Input parameters for Cs0.1K0.9Cl: ML-estimated fundamental gap = 8.59 electron-volts
Input parameters for Ag0.97Na0.03Br: ML-estimated highest phonon frequency = 106 cm⁻¹